Within ML-r2SCAN+rVV10 with HSE06 band edges, Ru(0001) on HfGeO4(112) (scheelite structure) is found to have an electron Schottky barrier of 2.85 eV. Within ML-r2SCAN+rVV10 with HSE06 band edges, a film of Au(111) on KBr(001) is found to have an electron Schottky barrier of 3.19 eV. Within ML-r2SCAN+rVV10 with HSE06 band edges, a film of Pt(001) on Li3PO4(110) is found to have an electron Schottky barrier of 5.22 eV. Within ML-r2SCAN+rVV10 with HSE06 band edges, AgMg(110) on La-ended La2SiO5(010) (X1 oxyorthosilicate structure) is found to have an electron Schottky barrier of 1.77 eV. Within ML-r2SCAN+rVV10 with HSE06 band edges, Ir(111) on HfSiO4(100) (zircon structure) is found to have an electron Schottky barrier of 3.27 eV. Ta(110) on PbWO4(101) (scheelite structure) was studied in ML-r2SCAN+rVV10 with HSE06 band edges, where its electron Schottky barrier equals 1.28 eV. Within ML-r2SCAN+rVV10 with HSE06 band edges, Cu(111) on ZrO2(−111) (baddeleyite structure) is found to have an electron Schottky barrier of 1.55 eV. a film of CuZn(110) on corundum-type Al2O3(11−20) was studied in ML-r2SCAN+rVV10 with HSE06 band edges, where its electron Schottky barrier equals 3.24 eV. a film of In(101) on HfGeO4(001) was studied in ML-r2SCAN+rVV10 with HSE06 band edges, where its electron Schottky barrier equals 1.41 eV. Within ML-r2SCAN+rVV10 with HSE06 band edges, a film of Al(001) on SrMoO4(112) is found to have an electron Schottky barrier of 0.62 eV. Within ML-r2SCAN+rVV10 with HSE06 band edges, Tl(0001) on Ga2O3(0001) (corundum structure) is found to have an electron Schottky barrier of 1.37 eV. Mo(110) on PbO(001) (litharge structure) was studied in ML-r2SCAN+rVV10 with HSE06 band edges, where its electron Schottky barrier equals 0.60 eV. a film of NiAl(110) on Li2O(111) was studied in ML-r2SCAN+rVV10 with HSE06 band edges, where its electron Schottky barrier equals 5.34 eV. a film of In(101) on YAlO3(001) was studied in ML-r2SCAN+rVV10 with HSE06 band edges, where its electron Schottky barrier equals 3.24 eV. Within ML-r2SCAN+rVV10 with HSE06 band edges, a film of Pd(001) on HfGeO4(001) is found to have an electron Schottky barrier of 2.32 eV. Within ML-r2SCAN+rVV10 with HSE06 band edges, CuPd(110) on SnO2(110) (rutile structure) is found to have an electron Schottky barrier of 0.04 eV. a film of Sb(0001) on Zr-terminated SrZrO3(010) was studied in ML-r2SCAN+rVV10 with HSE06 band edges, where its electron Schottky barrier equals 2.88 eV. Bi(0001) on MgO(110) (rock salt structure) was studied in ML-r2SCAN+rVV10 with HSE06 band edges, where its electron Schottky barrier equals 3.68 eV. a film of Co(0001) on B2O3(01−11) was studied in ML-r2SCAN+rVV10 with HSE06 band edges, where its electron Schottky barrier equals 3.38 eV. a film of Ni(001) on CdF2(110) was studied in ML-r2SCAN+rVV10 with HSE06 band edges, where its electron Schottky barrier equals 0.55 eV. Within ML-r2SCAN+rVV10 with HSE06 band edges, a film of Cu(111) on Li2CO3(001) is found to have an electron Schottky barrier of 4.13 eV. Within ML-r2SCAN+rVV10 with HSE06 band edges, a film of Sr(111) on Sr-terminated SrHfO3(101) is found to have an electron Schottky barrier of 1.26 eV. a film of TiAl(101) on Mg-terminated KMgF3(001) was studied in ML-r2SCAN+rVV10 with HSE06 band edges, where its electron Schottky barrier equals 3.62 eV. a film of Tl(0001) on CaF2(111) was studied in ML-r2SCAN+rVV10 with HSE06 band edges, where its electron Schottky barrier equals 3.21 eV.